These calculated values have been blurred a little, so none is exact

We ran approximate HSE06 on the nearest-neighbour configuration of one Zr atom in place of a host Hf atom and Al at a site normally held by Hf in polar orthorhombic HfO2 and found that its pair binding energy for a Fermi level at mid-gap is 0.18 eV.